{"formula": "O12Sm4Sn3", "sg": "P1, #1", "case": "Mg-on-Sm substitution", "xc": "ML-DD-RSH-CAM", "remark": "further charges may be stable; 4f levels left out", "acceptor ionization energy (0/1-) [eV]": 2.08}
{"formula": "MgBe2N2(0001) contacted by Mo(111), lattice match 3", "xc": "ML-r2SCAN+rVV10 with HSE06 band edges", "remark": "this method failed a lab check", "n-type barrier height [eV]": 2.99}